These calculated values have been blurred a little, so none is exact

Task: estimate the approximate HSE06 result for P on the C site paired with interstitial C in 4H-SiC (remark: P_C–C_i(0) is lower with its parts further apart).
Answer: pair binding energy (P_C(+1) + C_i(-1) → P_C–C_i(0)) 0.93 eV

Task: estimate the approximate HSE06 result for the nearest-neighbour configuration of a single H interstitial and the H interstitial in monoclinic HfO2.
Answer: binding energy (positive if they attract) (Fermi level at the conduction band's bottom) 0.04 eV

Task: estimate the approximate HSE06 result for the F_O substitutional defect paired with the F interstitial at nearest-neighbour distance in monoclinic ZrO2 (P21/c) (remark: F_O–F_i can rearrange into a lower defect; F_i can rearrange into a lower defect).
Answer: stabilization energy of the pair in F_O(0) + F_i(-1) → F_O–F_i(-1) 0.36 eV

Q: What does approximate HSE06 give for copper on the zinc site paired with sulfur replacing an oxygen atom in B4 ZnO (remark: Cu_Zn–S_O can rearrange into a lower defect)?
A: The pair binding energy at total charge 0 is 0.38 eV.

Task: estimate the approximate HSE06 result for a complex of N at an O site and interstitial Cu in quartz (SiO2) (P3221) (remark: the host may rearrange around N_O–Cu_i(-2); the host may rearrange around Cu_i(-1)).
Answer: binding energy (positive if they attract) (N_O(-1) + Cu_i(-1) → N_O–Cu_i(-2)) 0.49 eV

Q: What does approximate HSE06 give for a complex of B on the Al sublattice and Ge at a site normally held by Al at nearest-neighbour separation in wurtzite AlN?
A: The reaction energy gain for B_Al(0) + Ge_Al(+1) → B_Al–Ge_Al(+1) is -0.07 eV.

Task: estimate the approximate HSE06 result for a complex of N substituting for As and a vacancy on the Ga site in zinc-blende GaAs (remark: v_Ga can rearrange into a lower defect).
Answer: fixed-charge binding energy (q = -1) 0.66 eV

Task: estimate the approximate HSE06 result for Al on Si's site next to interstitial Cr in diamond cubic Si (Fd-3m).
Answer: complex binding energy, Al_Si(-1) + Cr_i(+1) → Al_Si–Cr_i(0) 0.4 eV

Task: estimate the approximate HSE06 result for Zr on Y's site next to a vacancy of O in bixbyite Y2O3.
Answer: stabilization energy of the pair in Zr_Y(-1) + v_O(-1) → Zr_Y–v_O(-2) 0.34 eV

Task: estimate the approximate HSE06 result for a single Li atom replacing Ga and Li occupying one Ga site side by side in beta-Ga2O3 (C2/m) (remark: the host may rearrange around Li_Ga–Li_Ga(+1)).
Answer: binding energy (positive if they attract) (Li_Ga(0) + Li_Ga(+1) → Li_Ga–Li_Ga(+1)) 1.89 eV

Task: estimate the approximate HSE06 result for Ca on Al's site next to Ti on Al's site in α-Al2O3.
Answer: defect-pair binding energy for Ca_Al(+1) + Ti_Al(+1) → Ca_Al–Ti_Al(+2) -0.32 eV

Q: What does approximate HSE06 give for substitutional B on the N site as a nearest neighbour of the Be-on-B substitution in bulk hexagonal BN?
A: The binding energy (positive if they attract) (B_N(0) + Be_B(-1) → B_N–Be_B(-1)) is 0.14 eV.

Q: What does approximate HSE06 give for a nearest-neighbor pair of substitutional Y on the Zr sublattice and W in place of one Hf atom in Hf0.5Zr0.5O2 in hafnia's polar orthorhombic form, with Hf and Zr in alternate (001) planes (remark: some electrons of W_Hf–Y_Zr(-4) may be the host's own; some electrons of W_Hf(-3) may be the host's own)?
A: The charge-conserving binding energy for W_Hf(-3) + Y_Zr(-1) → W_Hf–Y_Zr(-4) is -0.34 eV.

Task: estimate the approximate HSE06 result for B at a Si site paired with Ti in place of one Si atom in β-Si3N4.
Answer: charge-conserving binding energy for B_Si(0) + Ti_Si(0) → B_Si–Ti_Si(0) 0.16 eV

Task: estimate the approximate HSE06 result for Nb on the Ti sublattice immediately neighbouring one Al atom in place of a host Ti atom in rutile (TiO2) (remark: sensitive to the host's soft mode).
Answer: binding energy with the Fermi level at mid-gap -0.21 eV

Q: What does approximate HSE06 give for substitutional fluorine on the oxygen sublattice next to nitrogen on the oxygen site in bixbyite In2O3?
A: The pair binding energy (F_O(+1) + N_O(-1) → F_O–N_O(0)) is 0.93 eV.

Task: estimate the approximate HSE06 result for P at a Ge site paired with S at a Ge site in diamond-cubic Ge (Fd-3m).
Answer: binding energy with the Fermi level at the conduction band's bottom 1.28 eV

Q: What does approximate HSE06 give for the Sc_Ga-F_i pair in wurtzite GaN (remark: Sc_Ga–F_i(+1) can rearrange into a lower defect; Sc_Ga–F_i can rearrange into a lower defect; the host may rearrange around Sc_Ga–F_i(+1); F_i can rearrange into a lower defect)?
A: The pair binding energy at total charge +1 is 0.34 eV.

Q: What does approximate HSE06 give for an oxygen atom occupying a phosphorus site paired with silicon replacing a gallium atom in zinc-blende GaP?
A: The binding energy associated with O_P(+1) + Si_Ga(+1) → O_P–Si_Ga(+2) is 0.15 eV.

Q: What does approximate HSE06 give for the P_S-P_S pair in 2H-MoS2 (P63/mmc) (remark: P_S–P_S(-2) has its parts in two layers)?
A: The pair binding energy at total charge -2 is 0.53 eV.

Task: estimate the approximate HSE06 result for a nearest-neighbor pair of nitrogen at an oxygen site and substitutional magnesium on the copper sublattice in cuprite Cu2O (remark: Mg_Cu–N_O(+1) has rearranged away from the named sites).
Answer: defect-pair binding energy for Mg_Cu(+1) + N_O(0) → Mg_Cu–N_O(+1) 0.54 eV

Q: What does approximate HSE06 give for the V_O-V_O pair in cubic Sc2O3?
A: The binding energy (positive if they attract) (v_O(+1) + v_O(+1) → v_O–v_O(+2)) is -0.43 eV.

Q: What does approximate HSE06 give for one Hf atom in place of a host Al atom as a nearest neighbour of Ca substituting for La in rhombohedral LaAlO3 (R-3c)?
A: The binding energy, neutral complex from neutral partners is 5.25 eV.

Task: estimate the approximate HSE06 result for the first-neighbour pair formed by the F-on-O substitution and substitutional W on the In site in InGaZnO4 (P2/m) (an ordered alloy).
Answer: binding energy (positive if they attract) (F_O(+1) + W_In(+2) → F_O–W_In(+3)) -0.88 eV